ML estimates (not calculations):

[ML-r²SCAN] ZrIn4Ni2Ag (Cmcm): hydrostatic bulk modulus = 101 GPa
[ML-r²SCAN] La2Ir4AsGe3 (P-4m2): hydrostatic bulk modulus = 163 GPa
[ML-r2SCAN+U] Pb3Mg2O8 (R-3m): hydrostatic bulk modulus = 93 GPa
[ML-r²SCAN] Sn2Ge (C2/m): hydrostatic bulk modulus = 48 GPa
[ML-r²SCAN] PdIrF5 (C2/c): hydrostatic bulk modulus = 30 GPa
[ML-r²SCAN] BaLa8Mg4 (I4/mmm): hydrostatic bulk modulus = 24 GPa
[ML-r²SCAN] Sr2PtTeO6 (C2/m): hydrostatic bulk modulus = 115 GPa
[ML-r2SCAN+rVV10] K2ReCl4F2 (I4/mmm): hydrostatic bulk modulus = 22 GPa